Values estimated by a neural network for real and hypothetical materials.

* Cu3AuZn2 (space group C2/c): ML-r2SCAN meta-GGA 633 nm reflectance 84 %